Estimates, from a fitted model

For each compound: ML-estimated bulk modulus [gigapascals]; ML-estimated total thermal conductivity [W/(m K)]
Sr(CO)2 = 56 2.6
Zn(ClO3)2 = 20.9 1.6
Na3SrSbO5 = 79 2.4
Nb0.97Cr0.03N0.927 = 299 43
HoErGe = 72 6.0
Sr4LaTaPtO10 = 115 1.2
NaPrMgTeO6 = 126 2.6
Sr0.05Eu0.95Pd2 = 103 11
Mg3Al2Ge3O12 = 161 4.3
Sr0.4Ca0.6MgC2O6 = 94 3.0
IrF4 (iridium(IV) fluoride) = 31.6 3.3
Tb0.2Ho0.8B12 = 215 67
Ti0.73Zr4.27Sn3 = 106 6.6
C0.71Mn0.7Ti0.3Se2 = 31.3 1.8
NdHO2 = 94 3.1
NdZnO3 = 155 3.4
GdO = 150 16
Al2Cd3Ge6O18 = 133 3.6
MnGeP = 95 6.9
HfAuSb = 117 8
Ti4Sn2O = 135 2.6
Mg2.99Sm0.01Sb2 = 38.3 1.6
P3121 VBO4 = 35.8 9
R-3m YRu3 = 181 13